## glassy Si-Ca-B-O (cation ratio Si:Ca:B = 62:20:18)
ML-r2SCAN with HSE06's shift results
remark: a learned potential made the glass; this method failed a lab check
predicted optical band gap E_g from the Tauc plot: 6.9 eV

## glassy silver-germanium-tellurium-selenium (15 at.% Ag, 16 at.% Ge, 32 at.% Te and 37 at.% Se)
ML-r2SCAN with HSE06's shift results
remark: a learned potential made the glass; this method failed a lab check
predicted optical band gap E_g from the Tauc plot: 0.7 eV

## Sr3Ca7Al14C14N2 [C2/m]
ML-r²SCAN results
effective mass of holes: 0.8 mₑ

## film of cubic sodium bromide (100) on cubic barium zirconate (110)
ML-r2SCAN+rVV10 with HSE06 band edges results
hole barrier from NaBr into BaZrO3: 0.0 eV

## zinc oxide (0001)–AuZn interface
ML-r2SCAN with HSE06 band edges results
remark: this method failed a lab check
n-type SBH: -0.1 eV

## MoRh2B4 [No. 71]
ML-r²SCAN results
enthalpy of formation: -0.3 eV/atom

## film of orthorhombic strontium bismuth tantalate (100) on cubic strontium chloride (111)
ML-r2SCAN+rVV10 with HSE06 band edges results
hole barrier from SrBi2Ta2O9 into SrCl2: -0.1 eV

## MgAl2Si2O8 [No. 113]
ML-r²SCAN results
remark: without LO-TO splitting
top zone-centre optical mode: 1128 cm-1